Approximate values: calculated results with some random noise added.

With exchange and correlation described by approximate HSE06, the E_bind (neutral pair from neutral constituents, isolated defects minus complex) for Be on Ga's site next to Si on Ga's site in zinc-blende GaAs (F-43m) is about 2.00 eV.
The valence-band edge of In0.75Al0.25As above that of In0.5Al0.5As0.125P0.875 for the interface of Al0.25In0.75As with In0.5Al0.5As0.125P0.875, coherently strained to (001)-oriented InP, according to approximate HSE06 + spin-orbit coupling, is 0.4 eV.
Here the conduction-band edge of AlAs above that of AlP for the interface of aluminum phosphide with aluminum arsenide, coherently strained to (001)-oriented AlP0.75Sb0.25 is given by approximate HSE06 + spin-orbit coupling as about 0.4 eV.
Checked the approximate r2SCAN+rVV10 with HSE06 band edges valence-band edge of TlI above that of ZnS for Cmcm TlI(010) on F-43m ZnS(110) and got 0.64 eV.
